| Compound | Space group | Method | Result |
|---|---|---|---|
| rhombohedral LaCuO3(11-20) on hexagonal Hf5Al3N(10-10) | - | ML-r2SCAN+rVV10 | work function difference (film minus the substrate) 1.4 eV |
| Ba11Ca5GaGeP11 | Iba2, no. 45 | ML-r2SCAN shifted to the HSE06 gap | refractive index nc at 589 nm 3.4 |
| ZrMo2Ge2C | P4/mmm | ML-DFT (r2SCAN) | volume-normalized absorption cross section of a small nanosphere in water (400–700 nm) 13 μm²/μm³ |
| Sr4H14CoV2O6P2 | C2/c, no. 15 | ML-r2SCAN+rVV10 | C44 23 GPa |
| CaY3Ni4Pt2 | Pm | ML-DFT (r2SCAN) | average phonon frequency ⟨ω⟩ 138 1/cm |
| Mo3NiPdN | P2_13, no. 198 | ML-DFT (r2SCAN) | bulk modulus divided by modulus of rigidity 2.1 |
| tetragonal CoPt(101) on cubic Rh2P(100) | - | ML-r2SCAN+rVV10 | work function difference (film minus the substrate) 0.4 eV |
| CaSr4Ga2 | R-3m, no. 166 | ML-DFT (r2SCAN) | interband contribution to ε2 at 1.5 eV 18 |